Estimates for ideal, clean interfaces

At the ML-estimated r2SCAN+rVV10 level, Ti6O(10-10) on top of ScB12(111) shows a work of separation of 7.23 J/m².
At the ML-estimated r2SCAN+rVV10 level, LuIr2(100) on top of LaPb3(100) shows a work of separation of 2.52 J/m².
At the ML-estimated r2SCAN+rVV10 level, Pm-3m CoGa(110) on Fm-3m Al(100) shows a work of separation of 2.87 J/m².
According to ML-estimated r2SCAN+rVV10, Sr2Ru3O10(100) on top of PdCoO2(0001) has a work of separation of 2.1 J/m².
At the ML-estimated r2SCAN+rVV10 level, SmRh(111) on top of Sc2Te3(001) (remark: this method failed a lab check: work of separation) shows a work of separation of 1.76 J/m².
At the ML-estimated r2SCAN+rVV10 level, Pm-3m YPd3(111) on Fd-3m ZnCr2O4(111) (remark: this method failed a lab check: work of separation) shows a work of separation of 2.33 J/m².
According to ML-estimated r2SCAN+rVV10, TiIr3(110) on top of TlBr(100) (remark: this method failed a lab check: work of separation) has a work of separation of 1.06 J/m².
At the ML-estimated r2SCAN+rVV10 level, CaTiO3(010) on top of TlSbTe2(01-12) shows a work of separation of 0.36 J/m².
According to ML-estimated r2SCAN+rVV10, R-3m Al4C3(0001) on R-3 MgPSe3(0001) has a work of separation of 0.37 J/m².
At the ML-estimated r2SCAN+rVV10 level, WC(10-10) on top of Sn(101) shows a work of separation of 2.11 J/m².
At the ML-estimated r2SCAN+rVV10 level, NiB(111) on top of WC(10-10) shows a work of separation of 3.61 J/m².
At the ML-estimated r2SCAN+rVV10 level, LaB6(111) on top of Ac(111) shows a work of separation of 1.78 J/m².
According to ML-estimated r2SCAN+rVV10, ThOS(001) on top of Cu2ZnSnS4(001) has a work of separation of 0.83 J/m².
At the ML-estimated r2SCAN+rVV10 level, TaIr3(111) on top of TmTl(111) shows a work of separation of 3.48 J/m².
At the ML-estimated r2SCAN+rVV10 level, BaSnO3(110) on top of B6P(10-11) shows a work of separation of 3.29 J/m².
According to ML-estimated r2SCAN+rVV10, Fe3Al2Si4(001) on top of RbHoS2(0001) (remark: this method failed a lab check: work of separation) has a work of separation of 0.35 J/m².